A fitted model's guesses for real and hypothetical materials (not simulated directly)

the niobium monoboride (111) (CrB structure)/lead(111) interface was studied in ML-r²SCAN+rVV10 (remark: this method failed a lab check), where its interfacial cleavage energy equals 1.86 J/m².
Within ML-r²SCAN+rVV10, AgMg(110) on BaO(110) (rock salt structure) (remark: this method failed a lab check) is found to have an interfacial cleavage energy of 1.13 J/m².